ML estimates for known or invented materials

ML-HSE06 run on tetragonal Mg2MoN4Zn (I-42m) finished: electronic dielectric constant = 5.49
ML-HSE06 run on glassy arsenic-antimony-tellurium-sulfur (7 at.% As, 24 at.% Sb, 66 at.% Te and 3 at.% S) (remark: a learned potential made the glass) finished: predicted band gap Eg excluding band-tail states = 1.17 eV
ML-r²SCAN run on Mg2InGa6 (Immm) finished: Drude plasma energy ħΩ_p = 5.34 eV
ML-r²SCAN run on GaN(000-1) covered by YIr2 finished: interface energy E_int = 1.14 J/m^2
ML-r2SCAN+rVV10 run on (100)-oriented orthorhombic SrY8 surface (Fmmm) finished: specific surface energy = 0.93 J/m^2
ML-r2SCAN+rVV10 run on amorphous Zn50Mg31Fe19 oxide (remark: a learned potential made the glass) finished: density (d) = 4.65 g/cm3
ML-r²SCAN run on glassy La-Hf-Pb-Te-O (cation ratio La:Hf:Pb:Te = 53:38:5:4) (remark: a learned potential made the glass) finished: zero-frequency dielectric constant = 22.8
ML-r2SCAN with hybrid band edges run on Zr0.8Hf0.2O1.22N0.52 on a GaAs substrate (remark: a learned potential made the glass; this method failed a lab check) finished: conduction-band offset ΔEc (barrier for electrons) = 0.96 eV